Cu2CdSnTe3S in Cm
functional: ML-r2SCAN+rVV10 shifted to the HSE06 gap
direct contribution to the absorption coefficient at 589 nm: 25.4 per μm